Surrogate-model predictions for materials that may not exist (not first-principles results).

[ML-r2SCAN meta-GGA] LuSn/amorphous ZrO₂ stack (remark: a learned potential made the glass; this method failed a lab check): effective work function = 3.6 eV
[ML-r2SCAN meta-GGA] Zr3Hf on amorphous Al2O3 (remark: a learned potential made the glass; this method failed a lab check): effective work function = 3.7 eV
[ML-r2SCAN meta-GGA] Ti₃In/amorphous ZrO₂ stack (remark: a learned potential made the glass; this method failed a lab check): effective work function = 3.8 eV
[ML-r2SCAN meta-GGA] Ru3Ir on amorphous Al2O3 (remark: a learned potential made the glass; this method failed a lab check): effective work function = 4.6 eV
[ML-r2SCAN meta-GGA] Re₃Si/amorphous ZrO₂ stack (remark: a learned potential made the glass; this method failed a lab check): effective work function = 4.3 eV
[ML-r2SCAN meta-GGA] crystalline HfWC₂/amorphous ZrO₂ stack, with 4.5 interfacial O atoms per nm² (remark: a learned potential made the glass; this method failed a lab check): effective work function = 3.7 eV
[ML-r2SCAN meta-GGA] V3Zr on amorphous HfO2 (remark: a learned potential made the glass; this method failed a lab check): effective work function = 3.6 eV
[ML-r2SCAN meta-GGA] Cd₃Pt/amorphous Al₂O₃ stack (remark: a learned potential made the glass; this method failed a lab check): effective work function = 4.0 eV
[ML-r2SCAN meta-GGA] TaIn/amorphous HfO₂ stack (remark: a learned potential made the glass; this method failed a lab check): effective work function = 4.0 eV
[ML-r2SCAN meta-GGA] Os₃Y/amorphous Al₂O₃ stack, with 4.5 interfacial O atoms per nm² (remark: a learned potential made the glass; this method failed a lab check): effective work function = 3.9 eV
[ML-r2SCAN meta-GGA] crystalline W₃Ru/amorphous SiO₂ stack (remark: a learned potential made the glass; this method failed a lab check): effective work function = 4.4 eV
[ML-r2SCAN meta-GGA] largely disordered BaTi/amorphous ZrO₂ stack (remark: a learned potential made the glass; this method failed a lab check): effective work function = 3.5 eV